Estimates, from a fitted model

ML-estimated static dielectric constant
CoIrNd2O6, 17.4
CoMnS3, 14.5
Ba5Nb2V2O15, 16.4
Pb0.6Cd0.4F2, 20.9
Ca4ErFe3S10, 13.8
In4Si3O12, 9.2
WNbScLi2O8, 25.3
Y2SiPt2O9, 11.5
SrBSbO5, 11.2
MgCl1.34Br0.66, 6.2
Bi0.66Y0.34VO4, 30.0
BeSiAs2, 10.6
Sm0.92Tb0.08CoO2.982, 18.1
Fe2.85Al0.0475Ga0.0025O4, 22.2
TlRbO2, 12.5
EuVRuO6, 17.1
Al3Ta3Zr4O20, 21.8
Ta7YEu6Ba2O27, 30.9
AlRb3O3, 8.8
BaAs2O6, 9.5
LaGeNbO6, 23.1
PrMn4B3O10, 12.1
Sr1.5Ca0.5MgGe2O7, 9.8
K0.85Rb0.15CoO2.06 (P63/mmc), 9.3